Sr3In2(PO4)4 (P21/c), (010) surface | ML-DFT (r2SCAN) | surface formation energy 0.84 J m-2
Sr2RuMoO6 (Fm-3m), (100) surface plane | ML-DFT (r2SCAN) | surface formation energy 1.32 J m-2
NaTlF4 (P212121), (103) surface | ML-DFT (r2SCAN) | surface formation energy 0.44 J m-2
Ta4Ca9Pt7 (Pm), (110) surface plane | ML-DFT (r2SCAN) | surface formation energy 0.95 J m-2